Estimated by a model fitted to DFT

ML-predicted r2SCAN+rVV10 predicts that the C54-structured TiSi2 (001)–Au (111) interface (remark: this method has passed no lab check, and failed one on pairs that react) has a work of separation of 2.44 J/m^2.
ML-predicted r2SCAN+rVV10 predicts that P-4m2 AlInAs2(100) [zincblende (110)] on Fm-3m PbS(100) has a work of separation of 0.52 J/m^2.
ML-predicted r2SCAN+rVV10 gives a film of Rh (100) (Fm-3m) on TaN (10-11) (P-62m) a work of separation of 4.39 J/m^2.
ML-predicted r2SCAN+rVV10 predicts that a film of Ta (100) (Im-3m) on NaI (100) (Fm-3m) (remark: this method failed a lab check: work of separation) has a work of separation of 0.47 J/m^2.
ML-predicted r2SCAN+rVV10 gives a film of Na (100) (Im-3m) on Pt2Si3 (10-10) (P63/mmc) a work of separation of 1.44 J/m^2.
ML-predicted r2SCAN+rVV10 predicts that Pm-3m Ca3SnO(100) on I-42d AgInTe2(001) has a work of separation of 1.47 J/m^2.
ML-predicted r2SCAN+rVV10 gives a film of Nb3Si (100) (P42/n) on TaON (100) (P21/c) (remark: this method failed a lab check: work of separation) a work of separation of 2.55 J/m^2.
ML-predicted r2SCAN+rVV10 gives a film of Nd2O2Se (0001) (P-3m1) on Ca2Ge (001) (Pnma) a work of separation of 0.85 J/m^2.
ML-predicted r2SCAN+rVV10 gives a film of Hf5Te4 (110) (I4/m) on RbO (011) (Immm) (remark: this method failed a lab check: work of separation) a work of separation of 0.24 J/m^2.
ML-predicted r2SCAN+rVV10 predicts that a film of HfSi (110) (Pnma) on SrRuO3 (010) (Pnma) has a work of separation of 3.45 J/m^2.
ML-predicted r2SCAN+rVV10 predicts that a film of PtTe (0001) (R-3m) on Ti2InN (0001) (P63/mmc) has a work of separation of 2.59 J/m^2.
ML-predicted r2SCAN+rVV10 predicts that Fm-3m ScAs(100) on Fm-3m K2Se(110) (remark: this method failed a lab check: work of separation) has a work of separation of 0.54 J/m^2.
ML-predicted r2SCAN+rVV10 gives a film of CoPt (101) (P4/mmm) on La2SiO5 (010) (P21/c) (remark: this method failed a lab check: work of separation) a work of separation of 1.14 J/m^2.
ML-predicted r2SCAN+rVV10 predicts that a film of Ta2N (11-2-1) (P-31m) on PaAs (100) (Fm-3m) has a work of separation of 2.73 J/m^2.
ML-predicted r2SCAN+rVV10 gives a film of TaSi2 (10-10) (P6422) on Hf2Si (211) (I4/mcm) a work of separation of 3.61 J/m^2.
ML-predicted r2SCAN+rVV10 predicts that a film of ScRh3 (100) (Pm-3m) on Cu2CdGeTe4 (001) (I-42m) (remark: this method failed a lab check: work of separation) has a work of separation of 2.66 J/m^2.